| Crystal | Symmetry | Method | Result |
|---|---|---|---|
| Ca2Ni2Ga3Sn | Cm | ML-r2SCAN meta-GGA | Young's modulus 101 GPa |
| Mg7V14Tc2P22 (magnesium vanadium technetium phosphide) | I-43m | ML-r2SCAN meta-GGA | reflectance (dip in reflectance) 39.4 % |